Approximate values from a learned model for possibly hypothetical materials (not first-principles results):

With ML-r2SCAN, we obtain for a-SiO2/(Ge,Nb)Ox/a-HfO2 (Ge:Nb = 50:50 in the interlayer) (remark: a learned potential made the glass; this method failed a lab check; the HfO2 is largely crystalline) a shift in threshold voltage of -0.155 V.